Machine-learning estimates, not calculations

Compound; Theory; Work of separation W_sep [J/m²]
B2 ErMg(100) on top of WC-type ZrTe(11-20); ML-estimated r2SCAN+rVV10; 2